A fitted model's guesses for known or invented materials (not calculations)

When glassy Ge$_{15}$As$_{14}$Te$_{71}$ is calculated with ML-r2SCAN+rVV10 (remark: a learned potential made the glass), the formation energy is 0.09 eV/atom. We ran ML-r2SCAN+rVV10 on glassy Si$_{0.53}$Lu$_{0.47}$O$_{0.559}$N$_{0.804}$ (remark: a learned potential made the glass) and found that its formation energy is -2.17 eV/atom. We ran ML-r2SCAN+rVV10 on amorphous Y43Zr35Si22 oxide (remark: a learned potential made the glass) and found that its formation energy is -3.61 eV/atom. We ran ML-r2SCAN+rVV10 on glassy 74.9WO$_3$·7Ta$_2$O$_5$·9.6SiO$_2$·8.6ZrO$_2$ (remark: a learned potential made the glass) and found that its formation energy is -2.46 eV/atom. When amorphous S45Zn41Si7In7 oxide is calculated with ML-r2SCAN+rVV10 (remark: a learned potential made the glass), the formation energy is -1.94 eV/atom. When melt-quenched amorphous Ni$_{68}$Ir$_{23}$P$_9$ is calculated with ML-r2SCAN (remark: a learned potential made the glass), the formation energy is 0.02 eV/atom. We ran ML-r2SCAN on melt-quenched amorphous Fe$_{69}$Ta$_{12}$P$_{19}$ (remark: a learned potential made the glass) and found that its formation energy is -0.13 eV/atom. We ran ML-r2SCAN+rVV10 on glassy Si$_{0.92}$Ca$_{0.08}$O$_{1.062}$N$_{0.572}$ (remark: a learned potential made the glass) and found that its formation energy is -2.24 eV/atom.